In₁₁Ba₃ (Immm, No. 71) | ML-DFT-r2SCAN | estimated Eg 0.00 eV
Rh₃Cr₂C (R3̄m, No. 166) | ML-DFT-r2SCAN | estimated Eg 0.00 eV